A fitted model's guesses for materials that may not exist (not calculations).

Task: estimate the ML-r²SCAN+U+rVV10 and HSE06 result for AgMgVCl6 (P-31c).
Answer: total infrared intensity 2062 km/mol

Q: What does ML-r²SCAN give for Zr15Ru (Pm-3m)?
A: The interband ε2 (0.5 eV) is 98.